formula	symmetry	system	functional	remark	result
Cu(111)/delafossite-type CuAlO2(01−12)	-	-	ML-r2SCAN+rVV10 with HSE06 band edges	-	E_c − E_F at the interface 1.69 eV
hexagonal Ti	P6_3/mmc	dilute Au solute	ML-DFT (r2SCAN)	-	E_sol relative to the pure solute element -0.86 eV
tetragonal ordered Zn0.75Cd0.25S	I-42m	Vac_S center, in the growth that favours it most	ML-r2SCAN with HSE06 band edges	further charges may be stable	ΔH_f (E_F = E_VBM + E_g/2) 1.78 eV
hexagonal Li2MgO8Ti3	P-6	-	ML-r2SCAN+U	-	E_form -3.05 eV/atom
amorphous Ge41Sb8Se25Te26	-	-	ML-r2SCAN+rVV10	a learned potential made the glass	per-atom formation energy -0.02 eV/atom
monoclinic Al3Pt2V	C2/m	-	ML-DFT (r2SCAN)	-	E_form -0.85 eV/atom
cubic Ca	Im-3m	dilute Si solute	ML-DFT (r2SCAN)	-	E_sol relative to the pure solute element -0.38 eV
SrLaHOCl2	P4/nmm	-	ML-DFT (r2SCAN)	-	B_0 52 GPa